compound, space group, functional, crystal density [g/cm3]
Ti4Ta4W3, C2/m, ML-DFT (r2SCAN), 13.1